Rough figures, taken from calculations and perturbed at random

{"compound": "alpha-aluminum(III) oxide", "space_group": "R3̄c", "system": "La_Al-Hᵢ pair", "method": "approximate HSE06", "binding energy E_b (isolated defects minus complex) for La_Al⁺ + Hᵢ⁺ → (La_Al–Hᵢ)²⁺ [eV]": 0.47}
{"compound": "wurtzite gallium mononitride", "space_group": "P6₃mc", "system": "C_N-Sn_Ga pair", "method": "approximate HSE06", "binding energy E_b (isolated defects minus complex) for neutral defects [eV]": 3.44}
{"compound": "hafnium(IV) oxide (HfO₂)", "space_group": "Pca2₁", "system": "Ti_Hf-Va_Hf pair", "method": "approximate HSE06", "remark": "Ti_Hf–v_Hf(-5) may not be converged; Ti_Hf–v_Hf can rearrange into a lower defect; v_Hf(-4) may not be converged; v_Hf can rearrange into a lower defect", "binding energy E_b (isolated defects minus complex) for Ti_Hf⁻ + Va_Hf⁴⁻ → (Ti_Hf–Va_Hf)⁵⁻ [eV]": -0.21}
{"compound": "wurtzite AlN", "space_group": "P63mc", "system": "vacancy of N next to interstitial H", "method": "approximate HSE06", "binding energy E_b (isolated defects minus complex) for neutral defects [eV]": 3.21}
{"compound": "elemental silicon-I", "system": "Sb_Si-Cᵢ pair", "method": "approximate HSE06", "binding energy E_b (isolated defects minus complex) for Sb_Si⁺ + Cᵢ⁻ → (Sb_Si–Cᵢ)⁰ [eV]": 0.22}
{"compound": "4H-SiC", "space_group": "P63mc", "system": "B on Si's site next to vanadium (V, which isn't a vacancy) on Si's site", "method": "approximate HSE06", "binding energy E_b (isolated defects minus complex) for E_F at the VBM [eV]": 0.2}
{"compound": "alpha-quartz silicon(IV) oxide", "space_group": "P3₂21", "system": "Al_Si-C_Si pair", "method": "approximate HSE06", "binding energy E_b (isolated defects minus complex) for E_F at the VBM [eV]": 0.62}
{"compound": "m-zirconium(IV) oxide", "system": "N_O-Fᵢ pair", "method": "approximate HSE06", "remark": "N_O–F_i(0) can rearrange into a lower defect; N_O–F_i can rearrange into a lower defect; the host may rearrange around F_i(0); F_i can rearrange into a lower defect", "binding energy E_b (isolated defects minus complex) for neutral defects [eV]": 1.97}